According to ML-DFT-r2SCAN, the ErNaSe₂(011̄8) surface (space group R3̄m) (from the bulk band edges) (remark: 4f levels left out) has a valence band maximum below the vacuum level of 5.3 eV.